# ML estimates for materials that may not exist

Formula  Space group  System  Theory  Migration barrier [eV]
GST147 (GeSb₄Te₇)  P3̄m1  vacancy-mediated Te self-diffusion, ion charge: -2, path: the easiest  ML-HSE06 on a learned potential's paths  1.04
Al₂Zr₂O₇ (aluminum zirconium oxide)  Fd3̄m  vacancy-mediated O self-diffusion, ion charge: -2, path: the easiest  ML-r2SCAN on a learned potential's paths  0.63
Rb2PbO3  Pnma  Rb migration by the vacancy mechanism, charge: 3, path: the easiest  ML-r2SCAN on a learned potential's paths  0.51
Sb4Zr3S12  P-1  S migration by the vacancy mechanism, charge: -2, path: the easiest  ML-HSE06 on a learned potential's paths  1.03